crystal  symmetry  functional  surface energy [J/m2]
SnInPd$_4$Mg$_2$(10$\bar{1}$4) surface  R$\bar{3}$m  ML-PBEsol  1.2